SnTeS4 (No. 12)
functional: ML-r2SCAN+rVV10
effective mass of a hole (m*h): 0.62 m₀

Cd2InNbO6 (No. 14)
functional: ML-r2SCAN
effective mass of a hole (m*h): 3.8 m₀

C10H6Te2 (P-1)
functional: ML-r2SCAN+rVV10
effective mass of a hole (m*h): 2.13 m₀

MgCdPtO4 (No. 74)
functional: ML-r2SCAN
effective mass of a hole (m*h): 1.75 m₀